Estimates, from a fitted model

Columns: ML-estimated lattice component of the thermal conductivity [W/(m K)]; ML-estimated Debye θ [K]; ML-estimated enthalpy of formation ΔH_f [eV atom⁻¹]; ML-estimated highest optical mode frequency [meV]; ML-estimated melting temperature [K]
Te3PAs = 0.58, 170, -0.03, 40.2, 662
La3LuGeAu = 1.4, 170, -0.67, 21.1, 1298
YSeO = 5.6, 310, -2.79, 63.7, 1768
Ca3BP3 = 3.4, 360, -1.00, 116, 1498
Nd3AgSnS7 = 1.1, 270, -1.66, 46.8, 1510
SiBiO3 = 2.6, 340, -2.22, 128, 1261
Mn0.08Nb0.86Co0.92Sb = 4.0, 340, -0.33, 35.5, 1606
LaLiSe2 [R3m] = 1.7, 230, -1.95, 31.7, 1574
TiSeO = 3.8, 300, -2.18, 72.0, 1490
Ge2Bi2S5 = 0.9, 220, -0.38, 40.1, 943
KMgS2 [I-4m2] = 1.9, 290, -1.40, 49.9, 1184
SiAg2HgTe4 [I-42m] = 0.37, 150, -0.13, 45.5, 912
Fe0.79Co0.21Ge = 3.4, 390, -0.13, 38.9, 1190
Ca3.8Ce0.2Bi3 = 0.9, 180, -0.96, 24.4, 1549
Nb4InS8 = 3.9, 300, -1.15, 55.5, 1612
Ag3SiP7 = 1.7, 330, -0.13, 69.1, 1130